melt-quenched amorphous 46.8MgO·36.3SiO₂·17Al₂O₃ by ML-r²SCAN (remark: a learned potential made the glass) → energy of formation per atom -3.0 eV per atom
PdRuV (100) surface in Cmc2₁, orthorhombic by ML-r²SCAN → surface energy σ 2.1 J/m²
SnSe₂(0001)/BP(110) interface by ML-r2SCAN+rVV10 with HSE06 band edges → ΔEv (SnSe₂ relative to BP) -0.2 eV
monolayer SnS2 on Ca2N by ML-r2SCAN+rVV10 → Wad (unrelaxed) 2.9 J/m²
C₈H₆Cl₂HgN₄ in P2₁/c, monoclinic by ML-r2SCAN+rVV10 → valence-band hole effective mass 4 m0
ZnBe3Se4 in Pmn21 by ML-HSE → estimated band-gap energy 3.9 eV
ML GeS on a Sb(011̄2) electrode by ML-r2SCAN+rVV10 with HSE06 band edges (remark: this method failed a lab check) → n-type SBH 1.1 eV
AgScW2O8 in P2/c, at 300 K by ML-r²SCAN → kL (no isotope scattering) 2.3 W/m-K
VB₂(101̄1)/BaO(100) interface by ML-r2SCAN+rVV10 with HSE06 band edges (remark: this method failed a lab check) → n-type SBH 1.1 eV
film of Y(0001) on spinel-structured MgGa₂O₄(001) by ML-r2SCAN+rVV10 with HSE06 band edges → n-type SBH 0.5 eV
EuGa₄Mo₃Rh₅ in Cmmm, orthorhombic by ML-r2SCAN, quasi-harmonic to first order → direction-averaged linear expansion coefficient αL(300 K) computed with the r2SCAN functional 9 ×10⁻⁶ K⁻¹
ML WSe₂/Al₀.₆P₀.₄O₁.₃₈N₀.₃₅ interface by ML-r2SCAN with hybrid band edges (remark: a learned potential made the glass; this method failed a lab check) → conduction band offset (Al₀.₆P₀.₄O₁.₃₈N₀.₃₅ relative to WSe₂) 1.7 eV
BaNi₂P₈ in Fm3̄m, cubic by ML-r²SCAN → shear modulus of elasticity 47 GPa
Ag₃Pt₅ in C2/m, monoclinic by ML-r²SCAN → orientation-averaged linear expansion coefficient α(300 K) 12 ×10⁻⁶ K⁻¹
LaMg (100) surface in Cmcm, orthorhombic by ML-r²SCAN → work function φ 2.7 eV
Be₆Hg₃Se₁₂Si₂ in P1̄, triclinic, Se_Be by ML-r2SCAN+rVV10 with HSE06 band edges (remark: further charges may be stable) → (+/0) CTL above the VBM 0.6 eV
GaAs0.1875Sb0.8125/In0.0625Al0.875Ga0.0625As on InP(001) by ML-HSE06+SOC (remark: this method failed a lab check) → ΔEv (GaAs₀.₁₈₇₅Sb₀.₈₁₂₅ relative to In₀.₀₆₂₅Al₀.₈₇₅Ga₀.₀₆₂₅As) 1.1 eV
CsF₁₆Ho₃Na₃Pr in P2₁, monoclinic by ML-r²SCAN → directionally averaged lattice thermal conductivity κl at 300 K for a monoisotopic composition (Peierls–Boltzmann equation, r2SCAN) 1.0 W/m-K
PdSbY (001) surface in P4/nmm, tetragonal by ML-r²SCAN → surface energy σ 0.8 J/m²
CO₃Rb₂ in P2₁/c, monoclinic by ML-r²SCAN → electronic part of the relative permittivity (εel) 2.3
Ag₂IrO₄ (102) surface in P2/m, monoclinic by ML-r²SCAN → surface energy σ 0.6 J/m²
Ba2Pd(NbO4)2 in C2/m by ML-r²SCAN → bulk modulus B0 81 GPa
Fe₂Mn₄SiSn (001) surface in P4̄m2, tetragonal by ML-RPBE → H adsorption energy (RPBE) -0.3 eV
O₄SnZn₂ in Cmcm, orthorhombic by ML-r²SCAN → electron effective mass m* 0.22 m0
melt-quenched amorphous 28.7Bi₂O₃·52.9SiO₂·18.4B₂O₃ by ML-r2SCAN+rVV10 (remark: a learned potential made the glass) → material density 5.3 g/cm^3
Ba2Ge in Fm-3m, (111) surface by ML-RPBE → H adsorption energy (RPBE) 0.1 eV
Tl₂PtCl₆(110)/Y₂Ti₂O₇(100) interface by ML-r2SCAN+rVV10 with HSE06 band edges → ΔEv (Tl₂PtCl₆ relative to Y₂Ti₂O₇) -0.2 eV
As₂BaMoO₈ in C2/m, monoclinic by ML-r²SCAN → electron effective mass m* 8 m0
LiO₇P₂Rh in P2₁, monoclinic by ML-r²SCAN → electron effective mass m* 2.0 m0
Sb₃Sr₄ in I4̄3d, cubic by ML-r2SCAN+rVV10 → bare plasma frequency ωpl 1.7 eV
TiTe₂(0001)/BAs(110) interface by ML-r2SCAN+rVV10 (remark: this method failed a lab check) → work of separation 0.3 J/m²
NaBa3Eu3Si6O20 in Ama2 by ML-r²SCAN → valence-band hole effective mass 23 m0